| Formula | Space group | Functional | Spin polarization of the current [%] |
|---|---|---|---|
| Sc₂FeAl | P4/mmm, No. 123 | ML-r2SCAN | 42 |
| MnNi₉Zn₂ | P4/mmm, No. 123 | ML-r2SCAN | 45 |
| Lu₂Hf₉In₂Ru | P4₂nm, No. 102 | ML-r2SCAN | 3 |
| Y₃Mg₆InNi₂₄Ge₂ | R3, No. 146 | ML-r2SCAN | 26 |
| Pd₇Ni₅ | Cmmm, No. 65 | ML-r2SCAN | 40 |
| Hf₆TcFe₅ | Immm, No. 71 | ML-r2SCAN | 8 |
| LaScMn₂B₂C | Cm, No. 8 | ML-r2SCAN | 7 |
| FeIrAgIn | F4̄3m, No. 216 | ML-r2SCAN | 60 |
| Sr₄CrTa₃O₁₂ | Im3̄m, No. 229 | ML-r2SCAN+U | -95 |
| Rb₄PaPu₃S₈ | R3̄m, No. 166 | ML-r2SCAN+rVV10 | 100 |
| MnBr₃Co₄ | P4/mmm, No. 123 | ML-r2SCAN | 29 |
| Mg₃CeTi₄O₁₂ | Pm, No. 6 | ML-r2SCAN+U | 100 |
| Co₇Lu₂Ir | C2/m, No. 12 | ML-r2SCAN | 55 |
| La₆NiGa₂ | P6̄2m, No. 189 | ML-r2SCAN | 5 |
| LaIrMnAl | R3m, No. 160 | ML-r2SCAN | 12 |
| SrTi₂₁Mn₇Zn₂Cu₂₈ | Pm, No. 6 | ML-r2SCAN | 1 |